Surrogate-model predictions

Compound & Theory & Remark & Work of separation [J/m2] \\
\hline
I4/m Nb5Te4(110) on P-3m1 CaMg2Bi2(10-11) & estimated r2SCAN+rVV10 & this method failed a lab check: work of separation & 0.49 \\
P6$_3$/mmc NiSb(10$\bar{1}$0) on top of P6$_3$/mmc Ti$_3$AlC$_2$(0001) & estimated r2SCAN+rVV10 & - & 3 \\
P6$_3$/mmc Ti$_3$Al(0001) on top of Pm$\bar{3}$n Cr$_3$Si(111) & estimated r2SCAN+rVV10 & - & 4.75 \\
Pnma SrNbO3(100) on P4/nmm SmSF(001) & estimated r2SCAN+rVV10 & this method failed a lab check: work of separation & 1.51 \\
P6$_3$/mmc NiAs(10$\bar{1}$0) on top of P$\bar{1}$ In$_4$Sn$_3$O$_{12}$(001) & estimated r2SCAN+rVV10 & this method failed a lab check: work of separation & 0.9 \\
Pm-3m NiAl(110) on I-42d CaGeN2(110) & estimated r2SCAN+rVV10 & this method failed a lab check: work of separation & 1.47 \\
I4/mmm ZrH$_2$(101) on top of Cmc2$_1$ SrBi$_2$Ta$_2$O$_9$(100) & estimated r2SCAN+rVV10 & this method failed a lab check: work of separation & 2.25 \\
Im$\bar{3}$m Li(111) on top of Pm$\bar{3}$m AuZn(111) & estimated r2SCAN+rVV10 & - & 2.58 \\
Cmcm Pd$_3$Te$_2$(010) on top of Pnma CaZrO$_3$(100) & estimated r2SCAN+rVV10 & this method failed a lab check: work of separation & 1.03 \\
P6$_3$/mmc Os(0001) on top of F$\bar{4}$3m GaAs(111)B & estimated r2SCAN+rVV10 & this method failed a lab check: work of separation & 2.66 \\
Pnma NaMgF$_3$(001) on top of Cmcm Sr$_2$Ta$_2$O$_7$(010) & estimated r2SCAN+rVV10 & - & 0.84 \\
Fm$\bar{3}$m Pd(110) on top of Ia$\bar{3}$ La$_2$O$_3$(110) & estimated r2SCAN+rVV10 & this method failed a lab check: work of separation & 1.8 \\
Pm$\bar{3}$m RbCaF$_3$(100) on top of P6$_3$/mmc SrAgP(0001) & estimated r2SCAN+rVV10 & - & 0.99 \\
Fd$\bar{3}$m NdMg$_2$(111) on top of R$\bar{3}$ Mo$_3$Te$_4$(10$\bar{1}$1) & estimated r2SCAN+rVV10 & - & 2 \\
P2$_1$3 PtAl(110) on top of Fm$\bar{3}$m LaS(100) & estimated r2SCAN+rVV10 & - & 2.03 \\
Mg(0001) on tungsten carbide-structured TaN(10$\bar{1}$0) & estimated r2SCAN+rVV10 & this method has passed no lab check, and failed one on pairs that react & 1.89 \\
Sc(0001) on Ta-terminated TaB$_2$(0001) & estimated r2SCAN+rVV10 & this method has passed no lab check, and failed one on pairs that react & 3.7 \\
Fm$\bar{3}$m Ag(110) on top of P6$_3$22 Ni$_3$N(0001) & estimated r2SCAN+rVV10 & - & 2.7 \\
Pm$\bar{3}$m ScPt(110) on top of I$\bar{4}$2d CuInS$_2$(110) & estimated r2SCAN+rVV10 & this method failed a lab check: work of separation & 1.75 \\
Fd-3m LaRh2(111) on C2/m Nb2Se(100) & estimated r2SCAN+rVV10 & - & 2.12 \\
Pm$\bar{3}$m ZrRu(100) on top of I4$_1$/amd Sn(100) & estimated r2SCAN+rVV10 & - & 3.61 \\
Fm$\bar{3}$m Cu(111) on top of Pa$\bar{3}$ PdSb$_2$(100) & estimated r2SCAN+rVV10 & - & 1.88 \\
I4/mcm Ta$_5$Si$_3$(101) on top of Pm$\bar{3}$m TbMg(110) & estimated r2SCAN+rVV10 & - & 2.67 \\
P$\bar{6}$m2 MoC(11$\bar{2}$0) on top of Aem2 Ta$_3$S$_2$(010) & estimated r2SCAN+rVV10 & - & 1.43 \\
I4/mmm SrGa$_4$(103) on top of I$\bar{4}$3d Bi$_4$Si$_3$O$_{12}$(110) & estimated r2SCAN+rVV10 & this method failed a lab check: work of separation & 0.95 \\
Fddd TiSi2(001) on I4/mmm K2MgH4(001) & estimated r2SCAN+rVV10 & this method failed a lab check: work of separation & 0.75 \\
Ca(111) on MoO$_2$(100) & estimated r2SCAN+rVV10 & this method has passed no lab check, and failed one on pairs that react & 2.55 \\
Fm-3m Pb(110) on Cmc21 BaZnF4(010) & estimated r2SCAN+rVV10 & this method failed a lab check: work of separation & 0.27 \\
Cmcm ZrSi(010) on top of P$\bar{3}$m1 La$_2$O$_3$(0001) & estimated r2SCAN+rVV10 & this method failed a lab check: work of separation & 1.2 \\
F$\bar{4}$3m ScPdSb(110) on top of R$\bar{3}$m RbSmO$_2$(10$\bar{1}$4) & estimated r2SCAN+rVV10 & - & 0.98 \\
I4$_1$md NbAs(103) on top of P6$_3$/mmc NiSb(10$\bar{1}$0) & estimated r2SCAN+rVV10 & - & 1.25 \\
Im$\bar{3}$m Ta(111) on top of P4/mmm TiAl(001) & estimated r2SCAN+rVV10 & - & 4.22 \\